{"formula": "cubic Ca2ZrInCuPt3", "sg": "F-43m", "xc": "ML-r2SCAN", "Im(ε) at 633 nm": 13}